ML estimates for materials that may not exist (not first-principles results)

tetragonal NiSb₂O₆ [P4/nmm] was studied in ML-r²SCAN+U+rVV10, where its ferromagnetic stabilization energy relative to the lowest competing magnetic order equals -5 meV per magnetic atom.
Within ML-r²SCAN, hexagonal MnGe [P6/mmm] is found to have an interband ε2 at 0.5 eV of 23.4.
Within ML-r²SCAN+rVV10 with HSE06 band edges, a film of AlInN₂(010) [wurtzite (10-10)] on hexagonal CdSe(10-10) is found to have an electron barrier from CdSe into AlInN₂ of 0.54 eV.
tetragonal CrNi₆Cu [I4/mmm] was studied in ML-r²SCAN, where its reflectivity (633 nm) equals 70.2 %.